Surrogate-model predictions

## monoclinic hafnia, Ag_{Hf}–Ba_{Hf} center
ML-estimated HSE06 results
remark: shallow levels aren't counted
transition level above valence band (-4/-5): 2.81 eV

## 3C-SiC in F-43m, Al on Si's site next to Ge on Si's site
ML-predicted HSE06 results
remark: shallow levels aren't counted
transition level above valence band (0/-1): 0.26 eV

## monoclinic ZrO2 in P21/c, Hf on Zr's site next to Mn on Zr's site
ML-estimated HSE06 results
binding energy (positive if they attract) (Fermi level at the host's own trapped hole's level): -0.01 eV